1L-ZrS3 supported on ZrSiTe was studied in ML-r2SCAN+rVV10, where its rigid work of separation equals 0.28 J m⁻². a crystalline NbZrN2 gate electrode on a-Al2O3 was studied in ML-r2SCAN (remark: a learned potential made the glass), where its unrelaxed work of adhesion equals 1.16 J m⁻². The neutral niobium vacancy (VNb) in BaNb4O6 (No. 123) (Nb-rich) was studied in ML-r2SCAN, where its defect formation enthalpy ΔHf equals 1.97 eV. 1L-α-In2Se3 (tetrahedral In down) supported on MoSi2(110) was studied in ML-r2SCAN+rVV10, where its rigid work of separation equals 1.41 J m⁻². A substitutional nickel impurity at the magnesium site (NiMg) in ordered Mg0.25Zn0.75S (No. 215) was studied in ML-r2SCAN with HSE06 band edges (remark: further charges may be stable), where its (-1/0) CTL above the VBM equals 2.59 eV. Ba2MnScO6 (No. 225) was studied in ML-HSE06, where its estimated Eg equals 0.00 eV. Within ML-r2SCAN, a pair of Ba_Ta and Ta_Ba antisite defects in Ba10Ca5Ta6O33 (No. 38) (charge: 0) is found to have a total energy change on exchanging the positions of two nearby atoms of 4.55 eV. Copper on the magnesium site (CuMg) in CuMg2AlSe4 (No. 121) was studied in ML-DD-RSH-CAM (remark: further charges may be stable), where its (-1/0) CTL above the VBM equals 2.00 eV.